compound & space group & system & theory & work function [eV] \\
\hline
hexagonal AlIrMg & P6̄2m, No. 189 & (101̄0) surface & ML-DFT-r2SCAN & 3.8 \\
trigonal AcMg₂S₃ & P3̄m1, No. 164 & (101̄2) surface & ML-r2SCAN+rVV10 & 2.3 \\
tetragonal Br₄ZnZr₈ & I4/m, No. 87 & (310) surface & ML-DFT-r2SCAN & 3.5 \\
tetragonal Al₈Ga₁₈Mn₃Sn & I4/mmm, No. 139 & (001) surface & ML-DFT-PBEsol & 4.4 \\